Machine-learning estimates

When RaLaAlO$_{4}$ (space group Pnma, #62) is calculated with ML-r2SCAN+U, the estimated VBM–CBM gap is 4.41 eV.
We ran ML-r2SCAN+rVV10 on RbAsCl4 (space group P21/c) and found that its estimated VBM–CBM gap is 3.66 eV.
We ran ML-DFT-r2SCAN on Hf$_{3}$Mn$_{4}$Al$_{5}$Fe$_{5}$Ru$_{3}$ (space group P$\bar{6}$2m, #189) and found that its estimated VBM–CBM gap is 0.00 eV.
We ran ML-DFT-r2SCAN on Y$_{3}$Mg$_{3}$RuCuAl (space group P$\bar{6}$, #174) and found that its estimated VBM–CBM gap is 0.00 eV.